Sr3LaTa7B26 in P21/m by ML-r2SCAN => width of hyperbolic range 0.00 eV
Rh3Co3In2V4Zr2 in R-3m, no. 166 by ML-r2SCAN => width of hyperbolic range 0.00 eV
Ca6Sn2SbAs3H in P-4m2 by ML-r²SCAN+rVV10 => width of hyperbolic range 0.38 eV
Hf4TiCuSe2 in P63/mmc by ML-r2SCAN => width of hyperbolic range 0.00 eV
Rh4InZn11Zr2Y6 in P1, no. 1 by ML-r2SCAN => width of hyperbolic range 0.00 eV
Ca2Ni5Au3 in Ibam by ML-r2SCAN => width of hyperbolic range 0.00 eV
Ru2As in P4/nmm, no. 129 by ML-r2SCAN => width of hyperbolic range 0.00 eV
PbTlK in P4/nmm, no. 129 by ML-r2SCAN => width of hyperbolic range 0.43 eV